None of the values below was calculated or measured; each is a machine-learned estimate of what the named method would yield. Some random noise has been added.

Question: For a lithium–fluorine defect pair (Li(Ge)–F(i)) in germanium (Ge), what is the Eb (positive if bound) for neutral pair from neutral constituents in ML-estimated HSE? Answer: 2.0 eV.
In ML-estimated r²SCAN, the interfacial dopant segregation energy associated with phosphorus on a host lattice site at the LaSn3/SiGe(110) interface (remark: an idealized interface) is -1.3 eV.
The entry for gallium at a site normally held by Si at the interface of amorphous Ho2Si2O7 on Si(001) (remark: an idealized interface; a learned potential made the glass) records the ML-estimated r²SCAN interfacial segregation energy (energy at the preferred interface site, taking the semiconductor interior as zero) as -0.1 eV.
In ML-estimated HSE, the binding energy of the complex (positive if bound) for neutral defects associated with Br on Si's site next to interstitial Sc in zinc-blende SiGe (F-43m, an ordered alloy) is 2.4 eV.
If you need the interfacial segregation energy for one zinc atom in place of a host Si atom at the interface of Si(111) with an overlayer of Ni2B (remark: an idealized interface), ML-estimated r²SCAN gives -1.73 eV.
Modelling an overlayer of W(110) on LaAlO3(11-20) (rhombohedral perovskite type) with 8.7 nitrogen atoms per square nanometre at the buried interface (remark: this method failed a lab check: a work of adhesion's change between two substrates) with ML-estimated r2SCAN+rVV10, one finds that the relaxed interfacial work of separation is 1.6 J/m^2.
[ML-estimated HSE] The binding energy (positive if they attract) (between neutral defects) for a Mg-for-N substitution neighboring a Cl-for-O substitution (Mg(N)–Cl(O)) in sinoite (Si2N2O) is 4.2 eV.
Estimated film-substrate work of separation (including relaxation, with the impurity remaining on the surface where it is more stable) for the Y(0001)/MoN(10-10) (δ-MoN type) junction incorporating nitrogen at a dose of 7.8e14 cm^-2 (remark: this method has passed no lab check, and failed one on pairs that react) (ML-estimated r2SCAN+rVV10): about 1.05 J/m^2.
System: aluminum substituting for Si at the interface of SiGe(110) with an overlayer of VGe2 (CrSi2 type) (remark: an idealized interface); functional: ML-estimated r²SCAN; solute segregation energy (energy with the dopant at its preferred interface site less that with it in the semiconductor): -1.0 eV.
If ML-estimated r2SCAN+rVV10 is used for the Cu(001)/MgB2(10-11) (aluminium diboride type) boundary decorated with zirconium at a coverage of 3/4 ML (remark: this method has passed no lab check, and failed one on pairs that react), the resulting work of separation after relaxation is 3.7 J/m^2.
In the ML-estimated r2SCAN+rVV10 description of an interface holding 6.2e14 atoms/cm² of aluminum between Ir(111) and HfO2(111) (baddeleyite structure) (remark: this method failed a lab check: a work of adhesion's change between two substrates), the relaxed separation work (lower of the values for leaving the impurity on the film or on the substrate) is 2.1 J/m^2.
